- Cs3H2Br [P-3m1], S on Br's site: ML-DD-RSH-CAM (remark: further charges may be stable) transition level above valence band (+1/0) 1.98 eV
- Cs4Ba2Se3S(010) slab [Pm]: ML-r2SCAN+rVV10 surface energy 0.35 J/m²
- Sr2Bi2O7 [Imma]: ML-r²SCAN static dielectric constant 17.9
- zinc silicon arsenide [I-42d], boron incorporated on the arsenic sublattice (BAs), growth conditions giving the lowest defect formation energy: ML-r2SCAN with HSE06 band edges (remark: further charges may be stable) formation energy with Fermi level in mid gap 1.95 eV
- B(11-20) on a CuGaO2(01-12) substrate: ML-r2SCAN+rVV10 with HSE06 band edges valence offset (film less substrate) 1.79 eV
- SrCuSbS3 [P2_1/m], temperature: 300: ML-r²SCAN mean lattice thermal conductivity with one isotope of each element at 300 K by the Boltzmann equation in r2SCAN 1.08 W/(m K)
- Al0.5Ga0.5As0.125Sb0.875/InAs0.1875P0.8125 on GaSb(001): ML-HSE06 with spin–orbit coupling (remark: this method failed a lab check) hole barrier from the first layer into the second 0.50 eV
- amorphous silicon magnesium oxynitride (Mg/(Si+Mg) = 0.24, N/(N+O) = 0.34): ML-HSE (remark: a learned potential made the glass) predicted gap with tail states 4.41 eV
- HfMnSb4Pt [R-3m]: ML-r²SCAN formation energy -0.36 eV per atom
- bilayer TaCo2S3: ML-r2SCAN+rVV10 (remark: this method failed a lab check) work of separation 0.337 J/m²
- C13H19ClO4 [P21]: ML-r2SCAN+rVV10 (remark: without LO-TO splitting) highest zone-center phonon 3232 cm⁻¹
- MgAl2O4(100) contacted by Nb(111): ML-r2SCAN+rVV10 with HSE06 band edges (remark: this method failed a lab check) electron barrier 2.61 eV
- LaAgZn2(010) slab [Cmcm]: ML-r²SCAN work function 3.15 eV
- C16H8Cl2N6PtO4 [P-1]: ML-r2SCAN+rVV10 hole mass 6.3 m_e
- amorphous carbon-hydrogen (77 at.% C and 23 at.% H, 2.063 g/cc): ML-r2SCAN+rVV10 (remark: a learned potential made the glass) Young's modulus 203 GPa
- PbSnO3–LaLuO3 heterointerface, strained to SrSnO3 (001): an ML model of a dielectric-dependent hybrid with spin–orbit coupling (remark: this method failed a lab check) electron barrier from the first layer into the second 3.46 eV